Surrogate-model predictions

Q: What does estimated HSE06 give for Be substituting for Hf and Sc on the Hf sublattice on neighbouring sites in polar orthorhombic HfO2 (remark: shallow levels aren't counted)?
A: The 0/-1 level, VBM-referenced is 1.08 eV.

Task: estimate the estimated HSE06 result for a complex of a vacant Si site and Ge substituting for Si at nearest-neighbour separation in 3C-SiC (space group F-43m) (remark: shallow levels aren't counted).
Answer: transition level for +1/0 relative to the VBM 0.06 eV